Machine-learning estimates, not calculations

quartz-type GeO2, C substituting for O and substitutional F on the O site side by side by surrogate HSE06 (remark: shallow levels aren't counted) -> 0/-1 level below the conduction band minimum 1.87 eV
bulk hexagonal BN, Cl-on-N substitution with an extra H atom between lattice sites as its nearest neighbour by ML-HSE06 (remark: shallow levels aren't counted) -> E_C − ε(+3/+1) 5.28 eV
beta-Si3N4 in P63/m, first-neighbour pair formed by a single C interstitial and an interstitial O atom by surrogate HSE06 (remark: shallow levels aren't counted) -> -1/-2 level below the conduction band minimum 2.25 eV
CaF2 in Fm-3m, complex of Mg on the Ca sublattice and Li substituting for Ca at nearest-neighbour separation by ML-estimated HSE06 (remark: shallow levels aren't counted) -> +1/0 transition level relative to the CBM (downward) 8.43 eV
α-Al2O3, hafnium in place of one aluminum atom paired with lithium in place of one aluminum atom by ML-estimated HSE06 (remark: shallow levels aren't counted) -> -1/-2 level below the conduction band minimum 0.38 eV
low quartz (SiO2), extra, interstitial F atom beside Y on the Si site by ML-estimated HSE06 (remark: shallow levels aren't counted) -> energy of the -1/-2 transition below the conduction band bottom 4.2 eV
bixbyite In2O3, N on O's site next to interstitial Ni by ML-HSE06 (remark: shallow levels aren't counted) -> transition level below conduction band (+6/+5) 2.2 eV
crystalline InGaZnO4, with Ga and Zn ordered in rows, vacancy of In next to a vacancy of Zn by surrogate HSE06 (remark: shallow levels aren't counted) -> transition level below conduction band (-1/-2) 1.42 eV